formula	space group	functional	shear modulus [GPa]
LaAgPdSbBi	P-1, #2	ML-r2SCAN meta-GGA	26
Sr3Mg3Ta2N6	Cmcm	ML-r2SCAN meta-GGA	51
CdPt2Ru3O12	Cmmm, #65	ML-r2SCAN+U	85
Zr4Os8As3B	P2/m, #10	ML-r2SCAN meta-GGA	118
Ba2HOAt	C2/m, #12	ML-r2SCAN+rVV10	13
CaMo3(BSe3)4	C2, #5	ML-r2SCAN+U	21
Ga2LaGe	Fm-3m	ML-r2SCAN meta-GGA	22
Zn2CdNi5Pt8	Pbam, #55	ML-r2SCAN meta-GGA	78
SrLa3Mg2	P4/mmm, #123	ML-r2SCAN meta-GGA	16
Sc3IrRh2Ga3	P-62m, #189	ML-r2SCAN meta-GGA	38
Ni9Pd6Pt20W10	C2/m	ML-r2SCAN meta-GGA	106
La3In2Ge6	P-1, #2	ML-r2SCAN meta-GGA	32